Properties predicted by machine learning for known or invented materials (not simulated directly).

When K2UF6 in P321 is calculated with ML-r2SCAN and HSE06, the static dielectric constant is 8.
When the (10-11) surface of GdPt2Ge2 in P-3m1 is calculated with ML-r²SCAN, the work function is 3.7 eV.
We ran an ML model of a dielectric-dependent hybrid+SOC on the junction between PbHfxSn1−xO3 (x = 0.75) and BaxSr1−xZrO3 (x = 0.5), strained to BiInO3 (001) (remark: this method failed a lab check) and found that its electron barrier from the first layer into the second is 1.0 eV.
When the (11-2) face of monoclinic MgO9Ti4 in C2/m, #12 (from the bulk band edges) is calculated with ML-HSE, the ionization potential is 8.2 eV.
When C9H12O4S in P-1 is calculated with ML-r2SCAN+rVV10, the electron effective mass is 6 m_e.
When the (11-20) surface of ZnGaBO4 in R3 is calculated with ML-r²SCAN, the ionization potential is 7.0 eV.
We ran ML-HSE06 on a learned potential's paths on La migration by the vacancy mechanism in La2Te3 in R-3m (charge: 3, path: the easiest) and found that its migration barrier is 1.3 eV.
We ran ML-r2SCAN+rVV10 on Au2O3 (010) [Fdd2] on an AgScO2 (01-12) [R-3m] substrate (remark: this method failed a lab check) and found that its work of separation is 1.6 J/m².
When nickel vacancy (V_Ni) diffusion in tetragonal Ni2Pd in I-42d, #122 (path: the easiest) is calculated with ML-r2SCAN on a learned potential's paths, the migration barrier is 0.8 eV.
When AlN (0001) with a Zr3Ir overlayer is calculated with ML-r²SCAN, the interface energy is 1.3 J/m².
When the Ge_Ga + Ga_Ge antisite pair in cubic Ga4GeS4 in Pa-3, #205 (charge: 0) is calculated with ML-r²SCAN, the energy to exchange two nearby atoms is 1.3 eV.
When the crystalline Hf3NbN4/a-Al2O3 interface, with 7 O/nm² at the interface is calculated with ML-r²SCAN (remark: a learned potential made the glass), the unrelaxed work of separation is 4.4 J/m².
When monoclinic Br5ClLi2Tc in Cm, #8 is calculated with ML-HSE, the predicted band gap is 2.5 eV.
When monoclinic Mg2O8ScTa2 in C2, #5 is calculated with ML-r2SCAN+U, the electron effective mass is 5 m_e.
We ran ML-r²SCAN on the (10-1) surface of Sc5Hf2B13 in Pm and found that its work function is 3.7 eV.
We ran an ML model of a dielectric-dependent hybrid+SOC on β-AlGaO3/β-Y0.5In0.25Ga1.25O3 on β-Al0.75Ga1.25O3(010) (remark: this method failed a lab check) and found that its electron barrier from the first layer into the second is -0.9 eV.
When monoclinic Na3Pt3S24Se9Ti13U3 in C2, #5 is calculated with ML-r²SCAN, the shear modulus is 26 GPa.
When triclinic Cu4O21Sr7Tc6 in P-1, #2 is calculated with ML-r²SCAN, the formation energy is -2.1 eV/atom.
When amorphous Ge33S25Te42 is calculated with ML-r2SCAN+rVV10 (remark: a learned potential made the glass), the density is 4.6 g/cm³.
We ran ML-DD-RSH-CAM on the silicon self-interstitial in orthorhombic GeO8Si3 in Immm, #71 (remark: further charges may be stable) and found that its transition level above valence band (+1/0) is 5.9 eV.
When amorphous Y61Si27Al12 oxide is calculated with ML-r2SCAN with HSE06's shift (remark: a learned potential made the glass; this method failed a lab check), the predicted Tauc gap is 5.9 eV.
We ran ML-r²SCAN on the Re3Zr/a-ZrO2 interface (remark: a learned potential made the glass; this method failed a lab check) and found that its effective work function is 3.9 eV.
When InN (11-20) [P6_3mc] covered by SiO2 (001) [P4_12_12] is calculated with ML-r2SCAN+rVV10 with HSE06 band edges, the valence offset (film less substrate) is -2.5 eV.
We ran ML-r2SCAN+rVV10 on tetragonal Al6CsKN4O4 in P-42_1m, #113 (remark: without LO-TO splitting) and found that its highest zone-center phonon is 926 cm-1.
When Mo (110)/CaO (110) is calculated with ML-r2SCAN+rVV10 (remark: this method failed a lab check), the work of separation is 1.9 J/m².
We ran ML-r²SCAN on the (11-22) face of trigonal O6SrTeTi in P312, #149 (from the bulk band edges) and found that its ionization potential is 7.6 eV.
We ran ML-r²SCAN on a single yttrium impurity atom in omega-Hf and found that its heat of solution from its element is 0.6 eV.
We ran ML-r²SCAN on orthorhombic O6TlY3 in Cmc2_1, #36 and found that its hole mass is 2.8 m_e.
When a silver vacancy in orthorhombic AgNiS3Sc in P2_12_12_1, #19 is calculated with ML-HSE (remark: further charges may be stable), the transition level above valence band (0/-1) is 0.0 eV.
When amorphous 44HfO2–40SiO2–16SrO (mol%) is calculated with ML-r2SCAN+rVV10 (remark: a learned potential made the glass), the density is 5.7 g/cm³.
When cubic LaMg2Sc in Fm-3m, #225 is calculated with ML-r2SCAN+rVV10, the predicted band gap is 0.0 eV.
When Cu (001)/β-gallia-structured Ga2O3 (010) is calculated with ML-r2SCAN+rVV10 with HSE06 band edges, the electron barrier is 1.3 eV.